{"formula": "CaMg7Zn5", "sg": "Imm2", "xc": "ML-DFT-r2SCAN", "lowest principal unscreened plasma frequency [eV]": 4.74}
{"formula": "N2PdZn5", "sg": "Cmcm", "xc": "ML-DFT-r2SCAN", "ε″ (interband, 5 eV)": 7.81}
{"formula": "Mn-Rh-Pt compound MnRhPt2", "sg": "Cmmm", "xc": "ML-DFT-r2SCAN", "SOC-corrected cohesive energy [eV/atom]": 5.12}
{"formula": "Sr2CdUO6", "sg": "Fm-3m", "xc": "ML-r²SCAN + SOC", "r2SCAN+SOC band gap [eV]": 1.76}